Estimates, from a fitted model

Columns: ML-estimated H_V [GPa]; ML-estimated volume per atom [Å³]; ML-estimated bulk modulus [GPa]; ML-estimated thermal conductivity λ [W/(m K)]; ML-estimated linear thermal expansivity [10⁻⁶ K⁻¹]
C2V3 20 9.91 274 26.8 8.0
B2SiTa5 23 13.81 258 29.5 6.9
Ge3Zr 4.8 17.95 109 24.6 12.3
Pna21 Ag7.9K0.1GeS6 1.1 20.3 49.6 0.259 17.2
Tb4Zr3Se12 2.9 23.5 72 0.97 12.6
Pa-3 Sb0.85O0.15As2 2.6 24.0 48.0 1.39 12.8
CoSi3Sr2 5.9 22.4 60 8.7 12.9
Sc2Ir6P 9 14.85 261 13.3 8.4
GaLi5S4 2.6 17.03 43.1 3.97 19.9
Sc3Pt4 5.7 17.37 165 14.6 11.3
I-42m AgZn2GaS4 2.7 20.5 73 2.48 6.9
hexagonal Al2Nb (P63/mmc, No. 194) 8 16.01 143 21.6 10.0
In2SeSi4 4.5 22.9 58 3.87 8.4
cubic Cr0.16FePt1.84O (Fm-3m, No. 225) 4.5 12.85 227 4.60 9.9
tetragonal CeCuGa5 (P4/mmm, No. 123) 4.1 18.59 83 26.9 16.2
Fe2NiSi2 8 11.46 184 7.3 12.5
Co3Sb 4.0 13.34 133 13.3 14.7
Ge3MnPt 4.9 16.49 120 9.9 13.5
Ga2Si3Yb 6.1 19.19 78 14.7 11.7
EuRb2Se5Si 1.7 30.3 24.2 0.78 21.0
DyPdZn 4.2 19.52 92 18.9 14.7
GaS3 2.1 22.6 23.3 3.12 14.7
N9SZr 2.2 16.04 23.9 3.18 19.3
Co2InZr 7.6 15.26 148 27.0 11.1
Br4ClGaLi2 0.75 27.2 14.2 0.83 31.4
Ta0.9Re0.1 4.2 17.74 216 28.7 6.7
As2BaLa6O15 5.9 15.85 107 1.75 10.0
Si0.9Pt0.1C 25 10.94 206 39.3 2.9
TiV2 4.0 15.28 138 16.1 8.4
Hf0.46Ru1.54B 13 12.11 280 21.2 7.0
CeGe3Pd 3.9 19.78 91 15.4 13.7
BMoSb 9 14.67 164 27.6 7.8